Within ML-DFT (r2SCAN), monoclinic SrV2O6 in C2/c is found to have a P-wave velocity V_P of 4.01 km s⁻¹.

Within ML-r2SCAN+U, Cu6O5F7 in Cmc21 is found to have a second-order elastic constant C66 of 21.7 GPa.

triclinic Hf3Zr9Zn36Cu8 in P1 was studied in ML-DFT (r2SCAN), where its ε_2 at 1.25 eV excluding the intraband (Drude) term equals 34.4.

Y2RuO5 in P42/nnm was studied in ML-DFT (r2SCAN), where its hole effective mass along the c axis equals 4.8 m_0.

Within ML-r2SCAN+rVV10, orthorhombic FrRb5PH6 in Immm is found to have a valence band DOS mass of 2.60 m_0.

P63/mmc InSe(0001) on P42/mnm MgF2(110) was studied in ML-r2SCAN+rVV10 with HSE06 band edges, where its conduction band offset of the film with respect to the substrate equals -2.92 eV.

Within ML-DFT (r2SCAN), tetragonal LaAlTaGe2 in I-4m2 is found to have a magnetic moment per atom of 0.001 μB per atom.

hexagonal Mg3TiAu2In3 in P-62m was studied in ML-DFT (r2SCAN), where its R at λ = 650 nm equals 64.5 %.

Within ML-r2SCAN+U, CoBiWO6 in P-31c is found to have a crystal density of 8.15 g/cm^3.

orthorhombic CaNi3Au2 in Cmmm was studied in ML-DFT (r2SCAN), where its max. plasma freq. equals 4.39 eV.

BiNiTaO6 in Cmc21 was studied in ML-r2SCAN+U and HSE06, where its energy harvesting figure of merit in the optimum orientation equals 5.02 GPa.

tetragonal Co2IrAu3 in P4/mmm was studied in ML-DFT (r2SCAN), where its average interband ε₂ between 800 and 2500 nm equals 54.5.

Within ML-DFT (r2SCAN), RaGaAtO6 in P312 is found to have a second-order elastic constant C33 of 107 GPa.

orthorhombic LaPdIn2 in Cmcm was studied in ML-DFT (r2SCAN), where its K equals 77 GPa.

Within ML-DFT (r2SCAN), MgPd4Ca2 in C2/m is found to have an ε_2 at 2 eV excluding the intraband (Drude) term of 12.5.

triclinic BaCu2SnSeS3 in P1 was studied in ML-r2SCAN+rVV10, where its second-order elastic constant C11 equals 74 GPa.

rhombohedral GdAl22O34 in R3m was studied in ML-DFT (r2SCAN), where its κ_ph,min equals 2.40 W/m·K.

LuTe in I41md was studied in ML-DFT (r2SCAN), where its ε_2 at 0.5 eV excluding the intraband (Drude) term equals 20.2.

Within ML-DFT (r2SCAN), hexagonal Ra3(BO3)P in P6_3/mmc is found to have a highest phonon frequency ω_max of 1271 cm-1.

orthorhombic Ge5NbRu6 in Immm was studied in ML-DFT (r2SCAN), where its crystal density equals 10.5 g/cm^3.

Within ML-r2SCAN and HSE06, orthorhombic KNiPO4 in Cmce is found to have a high-frequency polarizability α_∞ of 7.9 Å³ per formula unit.

tetragonal K2SnSbN in P4/mmm was studied in ML-DFT (r2SCAN), where its atomic volume equals 26.9 Å^3/atom.

tetragonal Ti4VBi2 in I4/mcm was studied in ML-DFT (r2SCAN), where its ε_2 at 0.5 eV excluding the intraband (Drude) term equals 33.4.

tetragonal Rb2CdSiTe4 in I-42m was studied in ML-r2SCAN+rVV10, where its P-wave velocity V_P equals 2.75 km s⁻¹.